Approximate values from a learned model (not simulated directly).

Calculations on P-4m2 Si3Ge(112) [diamond structure (110)] on C2/c MgGeO3(110) with ML-r2SCAN+rVV10 yield a minimum atom–atom distance between film and substrate of 1.7 Å.

Calculations on NdTe (100)/TiSi (110) with ML-r2SCAN+rVV10 yield a minimum atom–atom distance between film and substrate of 2.8 Å.

Calculations on Fm-3m Mg2Sn(111) on F-43m GaAs(110) with ML-r2SCAN+rVV10 yield a minimum atom–atom distance between film and substrate of 2.6 Å.

With ML-r2SCAN+rVV10, we obtain for R-3m Sb(01-15) on Pnma Fe3C(110) a minimum atom–atom distance between film and substrate of 2.5 Å.

With ML-r2SCAN+rVV10, we obtain for ZnRh2O4 (110)/PbS (110) a minimum atom–atom distance between film and substrate of 2.2 Å.

With ML-r2SCAN+rVV10, we obtain for Fm-3m LaS(100) on Pm-3m LiTl(111) a minimum atom–atom distance between film and substrate of 2.6 Å.

With ML-r2SCAN+rVV10, we obtain for ferroelectric orthorhombic HfO2 (100)/InBO3 (10-11), lattice match 2 a minimum atom–atom distance between film and substrate of 2.0 Å.

Calculations on Ni2Si (001)/MgPSe3 (0001) with ML-r2SCAN+rVV10 yield a minimum atom–atom distance between film and substrate of 2.2 Å.

With ML-r2SCAN+rVV10, we obtain for P-3m1 Sm2O2S(01-11) on R-3m TlBiTe2(0001) a minimum atom–atom distance between film and substrate of 2.8 Å.

With ML-r2SCAN+rVV10, we obtain for Na2O (111)/TaO2 (100) a minimum atom–atom distance between film and substrate of 2.5 Å.

Calculations on Fm-3m NdTe(100) on Pnma Ru2Si(100) with ML-r2SCAN+rVV10 yield a minimum atom–atom distance between film and substrate of 2.6 Å.

With ML-r2SCAN+rVV10, we obtain for LaInO3 (110)/RbTmS2 (0001) a minimum atom–atom distance between film and substrate of 2.7 Å.

Calculations on C2/m CuNbO3(021) on Fm-3m CaTe(100) with ML-r2SCAN+rVV10 yield a minimum atom–atom distance between film and substrate of 2.2 Å.

Calculations on PtSb (10-11)/InS (010) with ML-r2SCAN+rVV10 yield a minimum atom–atom distance between film and substrate of 2.3 Å.

Calculations on BaMg2As2 (10-11)/c-BN (110) with ML-r2SCAN+rVV10 yield a minimum atom–atom distance between film and substrate of 2.3 Å.

Calculations on Rb2O (110)/BaSe (100) with ML-r2SCAN+rVV10 yield a minimum atom–atom distance between film and substrate of 2.5 Å.

Calculations on Nb3Ge (111)/KInTe2 (110), lattice match 2 with ML-r2SCAN+rVV10 yield a minimum atom–atom distance between film and substrate of 2.8 Å.

With ML-r2SCAN+rVV10, we obtain for BaO (100)/SrIn2P2 (0001) a minimum atom–atom distance between film and substrate of 2.2 Å.

With ML-r2SCAN+rVV10, we obtain for RuO2 (100)/CrO2 (100) a minimum atom–atom distance between film and substrate of 1.9 Å.

With ML-r2SCAN+rVV10, we obtain for hexagonal Co (0001)/CdP2 (100) a minimum atom–atom distance between film and substrate of 2.3 Å.

Calculations on SmRh (100)/GeSe (001) with ML-r2SCAN+rVV10 yield a minimum atom–atom distance between film and substrate of 2.4 Å.

Calculations on SrCl2 (111)/cubic GaN (110) with ML-r2SCAN+rVV10 yield a minimum atom–atom distance between film and substrate of 2.4 Å.

With ML-r2SCAN+rVV10, we obtain for TaB2 (10-12)/Bi4Si3O12 (110) a minimum atom–atom distance between film and substrate of 1.8 Å.

Calculations on V (100)/KErTe2 (11-20), lattice match 4 with ML-r2SCAN+rVV10 yield a minimum atom–atom distance between film and substrate of 2.7 Å.